At the ML-r²SCAN level, Ba16CaMgBi4 (P4/nmm) shows a single-crystal elastic constant C33 of 26 GPa. According to ML-r²SCAN, orthorhombic ZnRhCa (Cmcm) has a single-crystal elastic constant C33 of 126 GPa. According to ML-r2SCAN+rVV10, trigonal SrH2S2O6 (P-3) has a single-crystal elastic constant C33 of 37 GPa. According to ML-r²SCAN, Na3Sr2NbO6 (Ama2) has a single-crystal elastic constant C33 of 146 GPa. At the ML-r²SCAN level, monoclinic Zr5ThC3N3 (P2_1/m) shows a single-crystal elastic constant C33 of 421 GPa. At the ML-r²SCAN level, tetragonal Ga4Pd3La2Ge (P-4m2) shows a single-crystal elastic constant C33 of 132 GPa. According to ML-r2SCAN+rVV10, trigonal Ga3La20B2S15 (P31m) has a single-crystal elastic constant C33 of 109 GPa. According to ML-r²SCAN, tetragonal Zn16GeSi7O32 (I-4) has a single-crystal elastic constant C33 of 186 GPa.